# A fitted model's guesses for real and hypothetical materials

According to ML-r2SCAN and r2SCAN+rVV10, Ag2CdSiS2Se2 (Fmm2, No. 42) has a highest polar longitudinal optical phonon frequency of 499 cm^-1. At the ML-r2SCAN meta-GGA level, FeMg2InO6 (R3, No. 146) shows a highest polar longitudinal optical phonon frequency of 696 cm^-1.